Machine-learning estimates for known or invented materials:

[ML-r2SCAN+U] Ra2Ge(OH)6 [P2_1/c] (remark: without LO-TO splitting): highest zone-center phonon frequency = 3775 cm⁻¹
[an ML model of a dielectric-dependent hybrid with spin–orbit coupling] β-Al0.5In0.5GaO3/β-(In0.125Ga0.875)2O3 interface, strained to β-Ga2O3 (−201) (remark: this method failed a lab check): electron barrier from the first layer into the second = -0.1 eV
[ML-r2SCAN] amorphous B76P12Ga12 (remark: a learned potential made the glass): density = 4.6 g/cm³
[ML-r2SCAN] Na3CrO4 [I-4]: shear modulus = 20 GPa
[ML-r2SCAN] LaAg5Se4 [Immm], (011) surface plane: work function = 4.9 eV
[ML-r2SCAN with HSE06 band edges] NbRh3 on In2AsP(110) (remark: this method failed a lab check): electron barrier = 0.0 eV
[ML-r2SCAN+rVV10] Mg (0001)/δ-MoN-structured MoN (10−11) interface (remark: this method failed a lab check): work of separation = 2.4 J/m²
[ML-HSE06] TiSi2O6 [C2/c], N dopant on an O site (remark: further charges may be stable): transition level above valence band (0/-1) = 2.6 eV
[ML-r2SCAN] AgMg2AlSe4 [I-4], neutral Se-site vacancy, Se-rich: formation energy = 3.4 eV
[ML-r2SCAN] Zr2TaOs3 [Cmmm]: bulk modulus = 243 GPa
[ML-r2SCAN] MgAs2 [Pna2_1]: shear modulus = 20 GPa
[ML-r2SCAN] ordered Hf0.5Zr0.5O2 [P-1]: electronic permittivity = 4.7
[ML-r2SCAN] CsK4ReO6 [C2/m]: predicted band gap = 2.7 eV
[ML-r2SCAN] LaNb2BiO8 [P4_2nm]: mean electron effective mass = 1.4 electron masses
[ML-r2SCAN+rVV10] amorphous Zr0.92P0.08O2.04 (remark: a learned potential made the glass): Young's modulus = 130 GPa
[an ML model of a learned potential] amorphous Si0.83Ta0.17OxNy (N/(N+O) = 0.4): density = 3.7 g/cm³